# Machine-learning estimates for real and hypothetical materials (not calculations)

Calculations on rutile-type ruthenium dioxide (100) deposited on rhombohedral MgPdF6(01-12) with ML-r²SCAN+rVV10 with HSE06 band edges (remark: this method failed a lab check) yield an electron barrier of 0.82 eV.